Surrogate-model predictions

monoclinic hafnium(IV) oxide (space group P2₁/c, no. 14), Na interstitial defect neighboring Al incorporated on the Hf sublattice (Naᵢ–Al_Hf) | surrogate HSE06 hybrid DFT (remark: shallow levels aren't counted) | E(+/0) - E_VBM 0.62 eV
4H-carborundum (space group P6₃mc, no. 186), Ge incorporated on the C sublattice neighboring Be incorporated on the Si sublattice (Ge_C–Be_Si) | ML-HSE06 hybrid DFT | pair binding energy (Be_Si× + Ge_C• + h⁺ -> (Be_Si-Ge_C)••, > 0 is attractive) 2.58 eV
ZnO (zinc monoxide), Be interstitial defect neighboring Si incorporated on the O sublattice (Beᵢ–Si_O) | surrogate HSE06 hybrid DFT (remark: shallow levels aren't counted) | E(4+/2+) - E_VBM 0.22 eV
anatase titanium(IV) oxide (space group I4₁/amd, no. 141), Fe incorporated on the Ti sublattice neighboring C incorporated on the O sublattice (Fe_Ti–C_O) | ML-estimated HSE06 hybrid DFT | pair binding energy (C_O••••• + Fe_Ti′ -> (C_O-Fe_Ti)••••, > 0 is attractive) 1.19 eV
AlAs (space group F-43m), Cl migration by the vacancy mechanism, zinc-blende, on As's site, paired with a vacancy of As, charge -1 | ML-r2SCAN meta-GGA | migration barrier 2.72 eV
InGaZnO₄ (indium gallium zinc oxide) (space group P2/m, no. 10), F interstitial defect neighboring Ba incorporated on the Ga sublattice (Fᵢ–Ba_Ga), alloy in an ordered configuration | surrogate HSE06 hybrid DFT (remark: shallow levels aren't counted) | E(-/2-) - E_VBM 1.76 eV
Ga2O3 (space group C2/m), Ta migration by the interstitial mechanism, β-phase, charge +1 | ML-estimated HSE06 hybrid DFT | migration barrier 1.3 eV
GeO2 (space group P3121), W migration by the interstitial mechanism, α-quartz, charge +3 | ML-predicted r2SCAN meta-GGA | migration barrier 1.16 eV
C (space group Fd-3m), Au on C's site next to interstitial C | ML-HSE06 hybrid DFT | pair binding energy (neutral defects, > 0 is attractive) 4.71 eV
bixbyite In2O3 (space group Ia-3), Sr on In's site next to interstitial F | ML-HSE06 hybrid DFT (remark: shallow levels aren't counted) | E(+/0) - E_VBM 0.42 eV
monoclinic zirconium(IV) oxide, O-site vacancy neighboring C incorporated on the Zr sublattice (V_O–C_Zr) | ML-estimated HSE06 hybrid DFT | pair binding energy (C_Zr′′ + V_O′ -> (C_Zr-V_O)′′′, > 0 is attractive) 1.93 eV
MgO (magnesium monoxide), O-site vacancy neighboring F incorporated on the O sublattice (V_O–F_O) | ML-predicted HSE06 hybrid DFT | pair binding energy (neutral defects, > 0 is attractive) 0.16 eV